1. trigonal MnLi₆Br₈ [P-3m1]: ML-r2SCAN+U+rVV10 hole mass 2.17 m_e
2. rhombohedral NaTlB₂Cl₈ [R-3]: ML-r2SCAN+rVV10 hole mass 6.0 m_e
3. Bi11V2O20 [P1]: ML-r2SCAN+U hole mass 16.0 m_e
4. SrCaPb2Cl8 [P2/m]: ML-r2SCAN+rVV10 hole mass 1.30 m_e